- Se20H14F2P2 [P21/c]: ML-r2SCAN+rVV10 shifted to the HSE06 gap birefringence at 589 nm 0.47
- C₂SO₃ [#2]: ML-r2SCAN+rVV10 shifted to the HSE06 gap birefringence at 589 nm 0.49
- RbNaAl₂Te₄ [#125]: ML-r2SCAN+rVV10 shifted to the HSE06 gap birefringence at 589 nm 0.181
- I₈H₁₆Cl₃N₄S₂Sb [#2]: ML-r2SCAN+rVV10 shifted to the HSE06 gap birefringence at 589 nm 0.36
- Cs2AgYCl6 [Fm-3m]: ML-r2SCAN+rVV10 shifted to the HSE06 gap birefringence at 589 nm 0.0033
- Na4La3Ce2YO12 [C222]: ML-r2SCAN shifted to the HSE06 gap birefringence at 589 nm 0.059
- Sr₂Sn₄PtO₁₁ [#187]: ML-r2SCAN shifted to the HSE06 gap birefringence at 589 nm 0.083
- BaSnNb₂O₈ [#12]: ML-r2SCAN+U shifted to the HSE06 gap birefringence at 589 nm 0.061
- Mn₂Sc₂S₅ [#12]: ML-r2SCAN+rVV10 shifted to the HSE06 gap birefringence at 589 nm 0.162
- Sr3Ca6CdSb8 [Pm]: ML-r2SCAN shifted to the HSE06 gap birefringence at 589 nm 0.58
- Ag₃IrF₇ [#8]: ML-r2SCAN shifted to the HSE06 gap birefringence at 589 nm 0.48
- BaLaGa3O7 [Cmm2]: ML-r2SCAN shifted to the HSE06 gap birefringence at 589 nm 0.035
- Na₄OsH₆ [#167]: ML-r2SCAN shifted to the HSE06 gap birefringence at 589 nm 0.0208
- RaClF [P4/nmm]: ML-r2SCAN+rVV10 shifted to the HSE06 gap birefringence at 589 nm 0.0080
- Ti₆H₁₀N₈O₅ [#2]: ML-r2SCAN+rVV10 shifted to the HSE06 gap birefringence at 589 nm 0.36
- CsZnScS3 [Pnna]: ML-r2SCAN+rVV10 shifted to the HSE06 gap birefringence at 589 nm 0.148
- Bi₂Ni₂O₅ [#18]: ML-r2SCAN+U shifted to the HSE06 gap birefringence at 589 nm 0.124
- C7H4S4O3Mg [P21/c]: ML-r2SCAN+rVV10 shifted to the HSE06 gap birefringence at 589 nm 0.46
- SrAgGaF₆ [#163]: ML-r2SCAN shifted to the HSE06 gap birefringence at 589 nm 0.0133
- Sc₂Si₂O₅Se₂ [#139]: ML-r2SCAN shifted to the HSE06 gap birefringence at 589 nm 0.068
- CsCeZnTe3 [Cmcm]: ML-r2SCAN+rVV10 shifted to the HSE06 gap birefringence at 589 nm 0.164
- C₈H₁₂CuN₄O₆V₂ [#14]: ML-r2SCAN+rVV10 shifted to the HSE06 gap birefringence at 589 nm 0.185
- KBaPaO4 [I4mm]: ML-r2SCAN shifted to the HSE06 gap birefringence at 589 nm 0.074
- LiY₂CuSe₄ [#2]: ML-r2SCAN shifted to the HSE06 gap birefringence at 589 nm 0.103
- LaAl3Te6 [P6422]: ML-r2SCAN+rVV10 shifted to the HSE06 gap birefringence at 589 nm 0.132
- SrMg₃Br₈ [#166]: ML-r2SCAN+rVV10 shifted to the HSE06 gap birefringence at 589 nm 0.026
- CaSrMoO6 [Cc]: ML-r2SCAN+U shifted to the HSE06 gap birefringence at 589 nm 0.085
- Ca₂MnSn₂O₈ [#12]: ML-r2SCAN+U shifted to the HSE06 gap birefringence at 589 nm 0.117
- BaSrNiWO₆ [#122]: ML-r2SCAN+U shifted to the HSE06 gap birefringence at 589 nm 0.0069
- AgScTe2 [P2/m]: ML-r2SCAN shifted to the HSE06 gap birefringence at 589 nm 0.48
- Zr₂OsO₆ [#15]: ML-r2SCAN+U shifted to the HSE06 gap birefringence at 589 nm 0.47
- C₆Na₆CdN₈O₄ [#9]: ML-r2SCAN+rVV10 shifted to the HSE06 gap birefringence at 589 nm 0.225